Ca7MgTe8 [F-43m] | ML-DFT-r2SCAN | electronic contribution to the dielectric constant 4.21
Al3Be9Ca2MgP11 [Cc] | ML-DFT-r2SCAN | electronic contribution to the dielectric constant 8.7
Ba2CaNpO6 [P2_1/c] | ML-DFT-HSE06 | electronic contribution to the dielectric constant 3.79
HfMg6O8 [Fm-3m] | ML-DFT-r2SCAN | electronic contribution to the dielectric constant 3.14
Ga12O17 [P-1] | ML-DFT-r2SCAN | electronic contribution to the dielectric constant 3.89
AlAsCaCdSi [P3m1] | ML-DFT-r2SCAN | electronic contribution to the dielectric constant 13.1
K3TlAc2O6 [C2/m] | ML-DFT-HSE06 | electronic contribution to the dielectric constant 3.58
LiSrZr2F11 [I4/m] | ML-DFT-r2SCAN | electronic contribution to the dielectric constant 2.39
K2CeNpTe4 [P2/m] | ML-DFT-HSE06 | electronic contribution to the dielectric constant 5.64
Mg5OSe4 [I-4m2] | ML-DFT-r2SCAN | high-frequency dielectric constant ε∞ (r2SCAN) 4.19
magnesium ditelluride (MgTe2) [Pa-3] | ML-r²SCAN0 | electronic contribution to the dielectric constant 7.63
Mg4MnTe5 [I-4] | ML-r²SCAN+rVV10 and HSE06 | electronic contribution to the dielectric constant 5.14
F6HgV [R-3] | ML-r²SCAN and HSE06 | electronic contribution to the dielectric constant 2.66
silicon ditelluride (SiTe2) [Cmc2_1] | ML-DFT-r2SCAN | electronic contribution to the dielectric constant 9.2
AcAgS4Sn [Imma] | ML-DFT-HSE06 | electronic contribution to the dielectric constant 6.32
Ni3TiO5 [P63/mmc] | ML-DFT-HSE06 | electronic contribution to the dielectric constant 4.96